In place of calculations or measurements, all entries below give a machine-learned model's estimate of what the named method would yield. Some random noise has been added.

Based on ML-estimated r²SCAN, the best-site segregation energy (interface minus semiconductor interior) for substitutional antimony on the Si site at the boundary between Si(100) and a film of AuAl2 (remark: an idealized interface) is estimated at about -1.32 eV.
In this work, the interface segregation energy for the RuO2/Si(110) heterointerface hosting an interstitial zirconium atom (remark: an idealized interface) at the ML-estimated r²SCAN level is -3.8 eV.
Estimated interfacial segregation energy for a single carbon interstitial placed at the Mg-on-Si(111) interface (remark: an idealized interface) (ML-estimated r²SCAN): about -2.1 eV.
With the ML-estimated r²SCAN functional, the segregation energy (negative when the best interface site is more stable than a site inside the semiconductor) for gallium at a site normally held by Si at the boundary between Si(110) and a film of W (remark: an idealized interface) works out to -0.5 eV.
The ML-estimated r²SCAN number for the segregation energy (energy change on moving the dopant from inside the semiconductor to its most stable interface site) of tin on a host lattice site at the junction of ScIn3 and SiGe(100) (remark: an idealized interface) is -0.2 eV.
Estimated segregation energy (final minus initial energy as the dopant leaves the semiconductor interior for the best interface site) for a single fluorine interstitial at the Ni3Ge/Si(110) interface (remark: an idealized interface) (ML-estimated r²SCAN): about -1.08 eV.
We consider substitutional beryllium on the Si site at the Re (hcp)/Si(110) interface (remark: an idealized interface), for which the ML-estimated r²SCAN interfacial segregation energy (energy at the preferred interface site, taking the semiconductor interior as zero) is -2.5 eV.
If you need the best-site segregation energy for an interstitial zinc atom at the interface of ScPt3 on Si(111) (remark: an idealized interface), ML-estimated r²SCAN gives -2.3 eV.
In this work, the bulk-to-interface segregation energy for the Pt_i defect at the plane of contact between Ga2O3 and Si3Ge(001) (remark: an idealized interface; a learned potential made the glass) at the ML-estimated r²SCAN level is -0.9 eV.
[ML-estimated r²SCAN] The segregation energy for interstitial chlorine at the interface that Ge(100) forms with La5Si3 (relaxed from COD 1531377) (remark: an idealized interface) is -4.73 eV.
Within ML-estimated r²SCAN, the interfacial segregation energy for one gold atom in an interstitial position at the interface of Cr3Si (A15) on Si(100) (remark: an idealized interface) comes to -2.2 eV.
ML-estimated r²SCAN puts the dopant segregation energy for a single iron interstitial at the buried interface of Cr3Si-covered SiGe(110) (remark: an idealized interface) at about -2.96 eV.
We report the ML-estimated r²SCAN interface segregation energy (referenced to the dopant inside the semiconductor, negative if the best interface site attracts it) for beryllium at a site normally held by Ge at the ZrRh3 (relaxed from COD 1539035)/Ge(110) interface (remark: an idealized interface) as about -1.0 eV.
In the ML-estimated r²SCAN description of the Pt2Ge/Si(111) heterointerface hosting interstitial gold (remark: an idealized interface), the segregation energy per atom (most stable interface position minus a position inside the semiconductor) is -1.8 eV.
Within the ML-estimated r²SCAN approximation, the interface segregation energy for a single palladium interstitial at the plane of contact between ErLaO3 and Si(100) (remark: an idealized interface; a learned potential made the glass) takes the value 0.2 eV.
